These calculated values have been blurred a little, so none is exact

Formula & Space group & Case & Functional & Remark & Result \\
\hline
fluorite-type calcium fluoride & - & Zr hopping between interstitial positions, q=+2, unpaired electrons: 2 & approximate HSE06 hybrid DFT & r2SCAN's barrier changed by -0.58 eV from the smaller supercell to the larger, so it may not be converged in the cell's size; The lowest form's or the saddle's largest moves, in the smaller cell and then in HSE06, add up to over 0.8 Å, so HSE06's value is less sure & ΔE_m for 3D migration 3.27 eV \\
polar orthorhombic hafnium oxide & Pca2₁, #29 & defect pair of a Ta-on-Hf substitution and a C-on-O substitution & approximate HSE06 hybrid DFT & - & complex binding energy (energy released on pairing) for C(O)′′ + Ta(Hf)• -> (C(O)-Ta(Hf))′ 1.51 eV \\
3C-silicon carbide & F4̄3m, #216 & defect pair of a vacancy on the Si sublattice and a B-on-C substitution & approximate HSE06 hybrid DFT & B_C–v_Si(0) can rearrange into a lower defect; v_Si can rearrange into a lower defect & complex binding energy (energy released on pairing) for E_F at midgap 1.84 eV \\
sinoite (disilicon dinitride oxide) & - & defect pair of a vacancy on the O sublattice and a C-on-N substitution & approximate HSE06 hybrid DFT & - & complex binding energy (energy released on pairing) for C(N)′ + V(O)× -> (C(N)-V(O))′ 0.35 eV \\
monoclinic zirconia & - & defect pair of a Si-on-Zr substitution and a N-on-O substitution & approximate HSE06 hybrid DFT & - & trap level E_t − E_v (3+/2+) 2.67 eV \\
β-gallium oxide & - & defect pair of a Si-on-Ga substitution and a Hf-on-Ga substitution & approximate HSE06 hybrid DFT & - & complex binding energy (energy released on pairing) for neutral pair from neutral constituents -0.49 eV \\
α-alumina & R3̄c, #167 & defect pair of a Ca-on-Al substitution and a C-on-O substitution & approximate HSE06 hybrid DFT & C_O–Ca_Al(+5) may not be converged; C_O(+6) may not be converged & complex binding energy (energy released on pairing) for C(O)•••••• + Ca(Al)′ -> (C(O)-Ca(Al))••••• 5.19 eV \\
monoclinic HfZrO₄ (HZO) & Pc, #7 & defect pair of a N-on-O substitution and an Al-on-Hf substitution, an ordered alloy & approximate HSE06 hybrid DFT & the host may rearrange around Al_Hf–N_O(+6); Al_Hf–N_O(+6) may not be converged; the host may rearrange around Al_Hf(+1); the host may rearrange around N_O(+5); N_O(+5) may not be converged & complex binding energy (energy released on pairing) for Al(Hf)• + N(O)••••• -> (Al(Hf)-N(O))•••••• 3.61 eV \\
α-quartz germanium dioxide & - & Ni hopping between interstitial positions, q=+1, unpaired electrons: 1 & approximate r2SCAN meta-GGA & - & migration energy barrier along the [0 0 1] direction 0.01 eV \\